{"compound": "Ca₆Zn₂Ba", "space_group": "P4/mmm", "method": "ML-DFT (r2SCAN)", "density of states at the Fermi energy [per eV per atom]": 0.99}
{"compound": "Ir₂Sc₇Se₂", "space_group": "C2", "method": "ML-DFT (r2SCAN)", "lowest Drude plasma frequency [eV]": 0.92}
{"compound": "RbCdH3", "space_group": "Pnma", "system": "at 300 K", "method": "ML-r2SCAN+rVV10", "heat-capacity-weighted anharmonic linewidth-to-frequency ratio in percent": 6.04}
{"compound": "monoclinic Ga₂O₃ (100)/tetragonal ThOSe (001)", "method": "ML-r2SCAN+rVV10", "dipole potential step across the interface [eV]": 0.35}
{"compound": "Pd₃Co₂V₇", "space_group": "P2/m", "method": "ML-DFT (r2SCAN)", "reflectance at 550 nm [%]": 60.7}
{"compound": "Ru₄VGe₃", "space_group": "Im3̄m", "method": "ML-DFT (r2SCAN)", "cell volume per atom [Å³ per atom]": 13.4}
{"compound": "Bi₂SO₆", "space_group": "Cmce", "method": "ML-DFT (r2SCAN)", "E_form (SOC) [eV atom⁻¹]": -1.23}
{"compound": "I-42d MgGeP2(001) on P-3m1 CaMg2Bi2(0001)", "method": "ML-r2SCAN+rVV10", "dipole potential step across the interface [eV]": 1.24}
{"compound": "alumina", "space_group": "R3̄c", "system": "Ca dopant on an Al site", "method": "ML-hybrid DFT (HSE06)", "remark": "further charges may be stable", "charge-state transition level (-1/0) under the CBM [eV]": 6.78}
{"compound": "GeSr₄Al₃", "space_group": "R3̄m", "method": "ML-DFT (r2SCAN)", "C44 [GPa]": 21.2}
{"compound": "Mg₅Pt₆Sc", "space_group": "Cmmm", "method": "ML-DFT (r2SCAN)", "imaginary part of the interband dielectric function at 0.5 eV": 48}
{"compound": "FeAuCr₂", "space_group": "Pmmm", "method": "ML-DFT (r2SCAN)", "reflectance at 650 nm [%]": 52.5}
{"compound": "LiLa₅O₈", "space_group": "Cmcm", "method": "ML-DFT (r2SCAN)", "highest polar LO phonon frequency [cm-1]": 606}
{"compound": "TbRuNb₆", "space_group": "Pm3̄", "method": "ML-DFT (r2SCAN)", "density of states at the Fermi level [per eV per atom]": 0.88}
{"compound": "Cu₂Rh₃Ta", "space_group": "Cmmm", "method": "ML-DFT (r2SCAN)", "CIE L*": 79.7}
{"compound": "Hf₅Y₅As₈C₄", "space_group": "P3m1", "method": "ML-DFT (r2SCAN)", "remark": "probably metallic, and in good metals electrons carry most of the heat", "minimum lattice thermal conductivity κ_min [W/(m·K)]": 0.86}
{"compound": "Ag₄NiIn₂Rb₄Cl₁₆", "space_group": "P1̄", "method": "ML-r2SCAN+U+rVV10 shifted to the HSE06 gap", "predicted optical absorption onset relative to Eg [eV]": 0.214}
{"compound": "Al₃Gd₂Si₂", "space_group": "P4/nmm", "method": "ML-DFT (r2SCAN)", "density of states at the Fermi level [per eV per atom]": 0.305}
{"compound": "AgCa₅", "space_group": "Cmmm", "method": "ML-DFT (r2SCAN)", "imaginary part of the interband dielectric function at 0.5 eV": 63}
{"compound": "NbTi₂Y₂CsO₁₀", "space_group": "P1̄", "method": "ML-r2SCAN shifted to the HSE06 gap", "refractive index nc at 589 nm": 2.04}
{"compound": "Na2RaSrBr6", "space_group": "R3", "method": "ML-r2SCAN+rVV10 shifted to the HSE06 gap", "Abbe number (νd)": 35.3}
{"compound": "Sn₄Ag₂Se₅S₄", "space_group": "Pnma", "method": "ML-r2SCAN+rVV10 shifted to the HSE06 gap", "refractive index nc at 589 nm": 3.24}
{"compound": "Hf₂Re", "space_group": "P6/mmm", "method": "ML-DFT (r2SCAN)", "cohesive energy per atom [eV atom⁻¹]": 7.06}
{"compound": "GeSiH₃", "space_group": "C2/m", "method": "ML-DFT (r2SCAN)", "r2SCAN Eg w/o SOC [eV]": 2.36}